# Surrogate-model predictions (not calculations)

Crystal & Space group & System & Method & Result \\
\hline
orthorhombic MnFe$_{5}$Al$_{4}$ & #47 & (001) facet & ML-r2SCAN & adsorption energy of C by r2SCAN 1.71 eV \\
tetragonal Ti$_{5}$S$_{4}$ & #87 & (100) facet & an ML model of the study of adsorption in HSE06 (starting from r2SCAN's structures) & adsorption energy of H by HSE06 -0.51 eV \\
monoclinic Pd$_{8}$CoSc$_{2}$ & #12 & (51$\bar{1}$) facet & an ML model of the study of adsorption in HSE06 (starting from r2SCAN's structures) & adsorption energy of H by HSE06 -0.71 eV \\
cubic Zn$_{3}$Ge & #225 & (110) facet & an ML model of the study of adsorption in HSE06+D4 (starting from r2SCAN's structures) & adsorption energy of COOH by HSE06+D4 -0.50 eV \\
tetragonal ZnB2Te4(100) slab & I-4 & - & an ML model of the study of adsorption in HSE06 (starting from r2SCAN+rVV10's structures) & adsorption energy of S by HSE06 -0.23 eV \\
triclinic CaMo$_{2}$S$_{3}$ & #2 & (01$\bar{1}$) facet & an ML model of the study of adsorption in HSE06+D4 (starting from r2SCAN+rVV10's structures) & adsorption energy of S by HSE06+D4 -0.43 eV \\
Ca2LaCd3 & Cmmm & (111) surface & ML-RPBE & adsorption energy of H by RPBE -0.46 eV \\
orthorhombic Na$_{2}$NCuFe$_{2}$ & #66 & (011) facet & ML-RPBE & adsorption energy of OH by RPBE -0.96 eV \\
CuCo2RhGa6 & P-31m & (0001) surface & ML-RPBE & adsorption energy of O by RPBE 0.54 eV \\
hexagonal Sc$_{2}$AuC & #194 & (0001) facet & ML-RPBE & adsorption energy of H by RPBE -0.90 eV \\
orthorhombic YPd$_{4}$P$_{2}$ & #62 & (010) facet & ML-RPBE & adsorption energy of OH by RPBE -0.99 eV \\
CaNi5Hg4 & R-3m & (0001) surface & an ML model of the study of adsorption in HSE06 (starting from r2SCAN's structures) & adsorption energy of H by HSE06 -0.11 eV \\
tetragonal CuFe$_{2}$ & #140 & (110) facet & ML-RPBE & adsorption energy of H by RPBE -0.38 eV \\
orthorhombic Ti$_{3}$PtC & #63 & (011) facet & ML-r2SCAN & adsorption energy of NH3 by r2SCAN -1.40 eV \\
Ru4Co5 & I4/mmm & (110) surface & ML-RPBE & adsorption energy of S by RPBE -2.08 eV \\
Sr2PtZn7 & P-4m2 & (001) surface & ML-r2SCAN & adsorption energy of O by r2SCAN -1.36 eV \\
WMoO6 & P21/m & (10-1) surface & an ML model of the study of adsorption in HSE06 (starting from r2SCAN's structures) & adsorption energy of H by HSE06 -0.71 eV \\
GePd2In & Fm-3m & (110) surface & ML-r2SCAN & adsorption energy of H by r2SCAN -0.08 eV \\
tetragonal MgTa$_{2}$Pd$_{9}$ & #123 & (210) facet & an ML model of the study of adsorption in HSE06 (starting from r2SCAN's structures) & adsorption energy of OH by HSE06 -1.40 eV \\
hexagonal Zr$_{6}$Sc$_{2}$Bi$_{3}$Pd$_{12}$Pt$_{13}$ & #189 & (10$\bar{1}$1) facet & ML-RPBE & adsorption energy of H by RPBE -0.48 eV \\
tetragonal MgAu$_{2}$S$_{2}$ & #139 & (001) facet & an ML model of the study of adsorption in HSE06 (starting from r2SCAN+rVV10's structures) & adsorption energy of O by HSE06 2.42 eV \\
rhombohedral Cs$_{2}$AuZn & #160 & (0001) facet & ML-RPBE & adsorption energy of CO by RPBE -0.15 eV \\
monoclinic In$_{3}$SbTe$_{3}$ & #11 & (001) facet & ML-RPBE & adsorption energy of O by RPBE 1.26 eV \\
Pd2As & P-62m & (11-21) surface & ML-RPBE & adsorption energy of CH3 by RPBE 1.03 eV \\